Estimates, from a fitted model

Each compound, then its ML-estimated Young's modulus [GPa]
TlFeAsS3: 34.0
Hf$_3$La$_4$O$_{12}$: 219
La$_2$Ti: 44.4
Ti$_{0.38}$Zr$_{0.62}$B$_2$: 538
Dy3Nb0.19Ta0.81O7 (Fm-3m): 208
V$_2$Ge$_{0.89}$P$_{0.11}$Co: 236
AlMn$_2$O$_2$: 173
Y2Ti3CuTe10: 56
CY: 152
N3Si2Ti2Zr3 (Fm-3m): 310
Fe$_2$MoSi$_4$ (Immm): 323
Cd$_3$Co$_2$Sb$_4$: 91
AgCsNa$_2$O$_2$ (Pnnm): 40.6
CrISb: 47.4
H$_4$N$_4$O$_{10}$PtRb$_2$ (P$\bar{1}$): 22.9
Rh$_{0.1}$Li$_{0.9}$ (Fm$\bar{3}$m): 18.7
HoO$_4$Sb: 180
CMo (Fm$\bar{3}$m): 487
GaGdNi: 94
Mn$_{10}$Os$_2$Yb: 188
Ba$_{0.42}$Ni$_4$Sb$_{10.67}$Sn$_{1.33}$: 110
Pt$_5$Zr: 251
Co$_2$O$_3$: 295
LaN$_5$O$_{14}$: 26.0
Zr$_{0.9}$Ti$_{0.1}$C$_{0.99}$: 402
CaCd$_3$O$_{12}$Ti$_4$: 221
BRe$_5$Si$_3$: 359
GaHf$_2$Sb: 150
CrN2: 602
BO$_6$: 23.6
Eu2Zr2S7: 90
NSi5: 161